Rough figures, taken from calculations and perturbed at random.

Question: For a defect pair of hydrogen at an interstitial site and carbon incorporated on the aluminum sublattice in sapphire (Al2O3) (remark: C_Al–H_i(+2) may not be converged), what is the E_b (positive means attraction) for C_Al^+1 + H_i^+1 → (C_Al-H_i)^+2 in approximate hybrid DFT (HSE06)? Answer: 1.11 eV.
Property: energy barrier for migration along [1 0 0]; system: migration of the zinc interstitial in ordered ferroelectric HfZrO4 (Pc, no. 7, neutral); approximate DFT (r2SCAN) value: 1.6 eV.
[approximate hybrid DFT (HSE06)] The 3D migration energy barrier E_m for migration of the cobalt interstitial in ordered zincblende SiGe (F-43m, no. 216, +1 charge state, unpaired electrons: 2) is about 0.83 eV.
Within approximate r2SCAN+rVV10 with HSE06 band edges, the conduction band offset ΔE_c (positive if lower in Bi2O2Se) for P4/nbm BaAl2Te4(100) on I4/mmm Bi2O2Se(112) comes to 1.12 eV.
In this work, the valence band offset ΔE_v (positive if lower in PtSeTe) for the PtSeTe/MoSe2 vdW heterojunction (remark: this method failed a lab check: barrier for holes) at the approximate r2SCAN+rVV10 with HSE06 band edges level is about -0.40 eV.
Evaluating the conduction band offset ΔE_c (positive if lower in MoSeS) for the PtTeS/MoSeS vdW heterojunction with approximate r2SCAN+rVV10 with HSE06 band edges gives -1.3 eV.
If you need the E_b (positive means attraction) for Sr_Hf^-2 + Ta_Hf^-4 → (Sr_Hf-Ta_Hf)^-6 for a defect pair of tantalum incorporated on the hafnium sublattice and strontium incorporated on the hafnium sublattice in ferroelectric orthorhombic HfO2 (remark: some electrons of Sr_Hf–Ta_Hf(-6) may be the host's own; Sr_Hf–Ta_Hf(-6) may not be converged; some electrons of Ta_Hf(-4) may be the host's own), approximate PBE0 gives -1.1 eV.
For La on Zr's site next to Y on Zr's site in monoclinic ZrO2 (P21/c) (remark: the host may rearrange around La_Zr–Y_Zr(+2); the host may rearrange around La_Zr(+1); the host may rearrange around Y_Zr(+1)), the approximate PBE0 E_b (positive means attraction) for La_Zr^+1 + Y_Zr^+1 → (La_Zr-Y_Zr)^+2 is 1.1 eV.
